Estimates for ideal, clean interfaces

[ML-predicted r2SCAN+rVV10] Im-3m V(110) on Pnma SrCaGe(001) (remark: this method failed a lab check: work of separation): W_sep = 1.97 J/m2